Machine-learning estimates, not calculations

Compound & Method & Remark & W$_{sep}$ [J m⁻²] \\
\hline
Hf(0001)/Bi$_2$Te$_2$Se(0001) & ML-predicted r2SCAN+rVV10 & this method failed a lab check: work of separation & 1.97 \\
MoSi$_2$(110)/CoGa(111) & ML-predicted r2SCAN+rVV10 & - & 4.4 \\